Estimated by a model fitted to DFT

Compound; System; Functional; Remark; Result
diamond-cubic Ge; chromium–vacancy pair moving on the germanium sublattice, charge state -2; ML-estimated r²SCAN; -; migration barrier 1.19 eV
theta-Al₂O₃; pair made of the chlorine interstitial and a fluorine dopant on an oxygen site; estimated HSE06; shallow levels aren't counted; transition level above valence band (+1/0) 2.82 eV